Properties predicted by machine learning for materials that may not exist (not calculations).

[ML-DFT (r2SCAN)] K2SnSe3 (P-1): highest phonon frequency ω_max = 277 cm^-1
[ML-DFT (r2SCAN)] MnAl2Se3O (P1): highest phonon frequency ω_max = 675 cm^-1
[ML-r2SCAN+rVV10] K5Ta6AuCl22 (C2/c): highest phonon frequency ω_max = 358 cm^-1
[ML-DFT (r2SCAN)] RaSrF6 (Pmmn): highest phonon frequency ω_max = 462 cm^-1